Surrogate-model predictions for materials that may not exist (not calculations).

ML-B3LYP run on Sr7ZnW8O32 (space group P1) finished: high-frequency dielectric constant = 3.18